Formula & Symmetry & System & Method & Remark & Result \\
\hline
Ni$_3$Ge–CdSe(000$\bar{1}$) interface & - & - & ML-r2SCAN with HSE06 band edges & this method failed a lab check & n-SBH 0.11 eV \\
CaGa on HfSiO$_4$ & - & - & ML-r²SCAN & a learned potential made the glass; this method failed a lab check & effective work function (EWF) 3.67 eV \\
Al2InNi3Pt6 & P3m1 & (0001) surface & ML-RPBE & - & RPBE adsorption energy of N 1.65 eV \\
ScGaN2 & R-3m & (01-15) surface & ML-r²SCAN & - & ionization potential 4.33 eV \\